Machine-learning estimates, not calculations

{"formula": "2H-MoS2", "sg": "P63/mmc", "case": "Si on Mo's site next to Zr on Mo's site", "xc": "ML-estimated HSE06 hybrid DFT", "remark": "shallow levels aren't counted", "E_CBM - E(−1/−2) [eV]": 1.23}
{"formula": "diamond cubic silicon", "sg": "Fd-3m", "case": "complex formed by a substitutional sulfur dopant and copper at an interstitial site (S_Si–Cu_i)", "xc": "ML-HSE06 hybrid DFT", "remark": "shallow levels aren't counted", "E_CBM - E(+1/0) [eV]": 0.31}
{"formula": "zinc-blende Si0.5Ge0.5", "case": "complex formed by a magnesium-on-germanium substitution and a tin-on-germanium substitution (Mg_Ge–Sn_Ge), ordered alloy structure", "xc": "ML-predicted HSE06 hybrid DFT", "remark": "shallow levels aren't counted", "E_CBM - E(0/−2) [eV]": 0.76}
{"formula": "zinc-blende GaAs", "sg": "F-43m", "case": "C on Ga's site next to Ti on Ga's site", "xc": "ML-predicted HSE06 hybrid DFT", "remark": "shallow levels aren't counted", "E_CBM - E(+2/+1) [eV]": 0.95}